- Ca2ZnMoO6 [I4/m]: ML-DD-r²SCANH with spin-orbit coupling predicted band gap 4.16 eV
- orthorhombic Cs$_5$SbO$_4$F$_2$ [No. 38]: ML-HSE06 predicted band gap 4.59 eV